Machine-learning estimates, not calculations

ML-r²SCAN+rVV10 run on orthorhombic W2C (010) grown on tetragonal LaCuOSe (101) (remark: this method failed a lab check: work of separation) finished: work of separation = 2.13 J/m²
ML-r²SCAN+rVV10 run on cubic ScPd3 (100) grown on rhombohedral Ca2AsI (10-14) (remark: this method failed a lab check: work of separation) finished: work of separation = 1.52 J/m²
ML-r²SCAN+rVV10 run on P63/mmc Ti2AlN(0001) on Fm-3m ScB12(111) finished: work of separation = 8.52 J/m²
ML-r²SCAN+rVV10 run on hexagonal Ru (0001) grown on hexagonal Pd2Si (0001) finished: work of separation = 3.93 J/m²
ML-r²SCAN+rVV10 run on Ni (001) on top of YSi (010) (remark: this method has passed no lab check, and failed one on pairs that react) finished: work of separation = 3.19 J/m²
ML-r²SCAN+rVV10 run on P-3m1 Ta2C(01-11) on Pm-3n Nb3Ge(111) finished: work of separation = 3.84 J/m²
ML-r²SCAN+rVV10 run on I4/mmm In(001) on Ibam Ba2ZnAs2(010) (remark: this method failed a lab check: work of separation) finished: work of separation = 0.84 J/m²
ML-r²SCAN+rVV10 run on cubic Ni (100) grown on tetragonal TiSb2 (110) finished: work of separation = 3.35 J/m²
ML-r²SCAN+rVV10 run on tetragonal Ti4O5 (101) grown on orthorhombic BaCu4S3 (010) (remark: this method failed a lab check: work of separation) finished: work of separation = 1.72 J/m²
ML-r²SCAN+rVV10 run on CoAl (110) on top of Ta2C (01−12) (remark: this method has passed no lab check, and failed one on pairs that react) finished: work of separation = 3.57 J/m²
ML-r²SCAN+rVV10 run on orthorhombic SrZrO3 (001) grown on tetragonal LaSF (101) finished: work of separation = 1.17 J/m²
ML-r²SCAN+rVV10 run on tetragonal Gd2BiO2 (101) grown on hexagonal BaAg5 (11-21) finished: work of separation = 1.11 J/m²
ML-r²SCAN+rVV10 run on hexagonal Sc5Ge3 (10-10) grown on hexagonal YSi2 (10-10) finished: work of separation = 2.48 J/m²
ML-r²SCAN+rVV10 run on La (111) on top of PdSi (111) (remark: this method has passed no lab check, and failed one on pairs that react) finished: work of separation = 2.99 J/m²
ML-r²SCAN+rVV10 run on hexagonal Zn (10-10) grown on tetragonal CaCrO4 (100) (remark: this method failed a lab check: work of separation) finished: work of separation = 0.55 J/m²
ML-r²SCAN+rVV10 run on monoclinic AlNbO4 (20-1) grown on trigonal BaSb2O6 (11-20) finished: work of separation = 0.72 J/m²
ML-r²SCAN+rVV10 run on tetragonal MoO2 (001) grown on cubic NaF (100) (remark: this method failed a lab check: work of separation) finished: work of separation = 0.8 J/m²
ML-r²SCAN+rVV10 run on orthorhombic TaB (010) grown on orthorhombic NdRhO3 (100) (remark: this method failed a lab check: work of separation) finished: work of separation = 5.32 J/m²
ML-r²SCAN+rVV10 run on hexagonal Ta5N6 (0001) grown on rhombohedral NiCl2 (0001) (remark: this method failed a lab check: work of separation) finished: work of separation = 0.89 J/m²
ML-r²SCAN+rVV10 run on tetragonal SnO2 (100) grown on orthorhombic BiTaO4 (110) finished: work of separation = 1.78 J/m²
ML-r²SCAN+rVV10 run on tetragonal V5Si3 (100) grown on cubic MgPd (100) finished: work of separation = 3.83 J/m²
ML-r²SCAN+rVV10 run on hexagonal Mg (10-11) grown on cubic TaC (100) finished: work of separation = 1.92 J/m²
ML-r²SCAN+rVV10 run on hexagonal NiSb (10-10) grown on hexagonal Zr (0001) finished: work of separation = 2.96 J/m²
ML-r²SCAN+rVV10 run on hexagonal ZrTe (10-10) grown on orthorhombic CrB (010) finished: work of separation = 2.04 J/m²
ML-r²SCAN+rVV10 run on Pmmn Cu3Sn(100) on Pm-3m MgAu(100) finished: work of separation = 2.05 J/m²
ML-r²SCAN+rVV10 run on orthorhombic CuSe2 (101) grown on rhombohedral Ca2PI (10-14) (remark: this method failed a lab check: work of separation) finished: work of separation = 0.82 J/m²
ML-r²SCAN+rVV10 run on Ag (111) on top of TiAl-terminated Ti3AlC (001) (remark: this method has passed no lab check, and failed one on pairs that react) finished: work of separation = 2.37 J/m²
ML-r²SCAN+rVV10 run on P-3m1 TiSe2(0001) on P63/mmc Os(10-10) finished: work of separation = 1.48 J/m²
ML-r²SCAN+rVV10 run on cubic NiSi2 (111) grown on W (111) [Im-3m] finished: work of separation = 4.2 J/m²
ML-r²SCAN+rVV10 run on orthorhombic NiSb2 (010) grown on orthorhombic CaNb2O4 (010) (remark: this method failed a lab check: work of separation) finished: work of separation = 1.29 J/m²
ML-r²SCAN+rVV10 run on orthorhombic YCuS2 (100) grown on tetragonal BiOCl (001) finished: work of separation = 0.41 J/m²
ML-r²SCAN+rVV10 run on cubic LuIr2 (100) grown on rhombohedral Y2C (0001) finished: work of separation = 3.26 J/m²